{"formula": "scandium oxysulfide", "sg": "P-3m1, No. 164", "xc": "ML-r2SCAN", "widest gap in the phonon density of states [1/cm]": 0}